Approximate values: calculated results with some random noise added.

For molybdenum diffusing interstitially in gallium nitride (GaN) (doubly positive, unpaired electrons: 2), the approximate r2SCAN E_m in the (0 0 1) plane is about 1.20 eV.
In the case of the interface of In0.375Ga0.625As0.625P0.375 with InxGa1−xP (x = 0.5625), (001) orientation, at the in-plane lattice constant of In0.5625Ga0.4375P, the E_c(In0.5625Ga0.4375P) - E_c(In0.375Ga0.625As0.625P0.375) from approximate HSE06 with spin–orbit coupling is about 0.23 eV.
Modelling F on O's site next to Ti on Al's site in alpha-Al2O3 (R-3c) with approximate HSE06, one finds that the metastable E_c − ε(−/2−) is 1.27 eV.
Note on S substituting for Si at site 1, coordinated by 3 Ge and 1 Si, in an amorphous Ti0.50(Si,Ge)0.50 contact layer on Si0.5Ge0.5 (wide sample 1): electron barrier height shift with approximate HSE06 with spin–orbit coupling is about -0.28 eV.
The binding energy E_b for neutral defects (positive = bound) obtained with approximate HSE06 for Mg on Si's site next to a vacancy of C in 4H-SiC (P63mc) is about 5.0 eV.
When Ga- or In-site Mg at the In0.5Ga0.5As-on-InP(001) interface (1.43×10¹⁴ per cm²) is treated with approximate r2SCAN, the interface segregation energy with respect to a bulk-like site in InP is about -0.12 eV.
Applied to Ba3Nb2O8 (0001) (R-3m) on SrBiO3 (011) (P2_1/c), approximate r2SCAN+rVV10 with HSE06 band edges gives the E_v(Ba3Nb2O8) - E_v(SrBiO3) as -2.40 eV.
Approximate r2SCAN predicts the max. E_TS over solute jumps for V_Ni-mediated Pd_Ni diffusion in fluorite-type NiSi2 (remark: In r2SCAN the search met a form with two or more host atoms on other elements' sites, 2.0 eV under the path's top) to be about 2.96 eV.
With approximate HSE06, the E_c − ε(−/3−) for a hafnium–vacancy defect pair (Hf_Al–V_O) in θ-Al2O3 (#12) (remark: at or just beyond a band edge in HSE06) is about -0.18 eV.
In approximate HSE06, the band offset shift (Si0.5Ge0.5 − Ge) associated with Sn in place of Ge or Si at the interface of Si0.5Ge0.5 on Ge(001) (1.55×10¹⁴ per cm²) (remark: the alloy is an ordered stand-in) is about -0.01 eV.
Note on a Hf3W gate on a-HfSiO4 (remark: a learned potential made the glass): work of adhesion W_ad for rigid separation with approximate r2SCAN is about 2.59 J m⁻².
In approximate PBE0, the binding energy E_b for C_O^{3+} + Ta_Hf^{+} -> (C_O–Ta_Hf)^{4+} (positive = bound) associated with a carbon–tantalum defect pair (C_O–Ta_Hf) in monoclinic HfO2 (#14) is -0.4 eV.
In the case of the Ge/Si(001) heterojunction with O incorporated interstitially at the interface (1.69×10¹⁴ per cm²) (remark: a nearly equal site gives another shift), the E_seg (from bulk Si) from approximate r2SCAN is about 0.00 eV.
Q: What is the approximate r2SCAN transfer energy from bulk Si to bulk Si0.5Ge0.5 for Cu as an interstitial at the interface of Si0.5Ge0.5 on Si(001) (1.69×10¹⁴ per cm²) (remark: another sort of site lies lower; the alloy is an ordered stand-in)? A: about 0.26 eV.
